Formula; Space group; System; Theory; Antisite pair formation energy (nearby sites) [eV]
CuS4SnTi; Imma, #74; copper–titanium anti-site defect pair, charge: 0; ML-DFT-r2SCAN; 0.7
Al2B2Ga3; Cmmm, #65; aluminum–boron anti-site defect pair, charge: 0; ML-DFT-r2SCAN; 1.9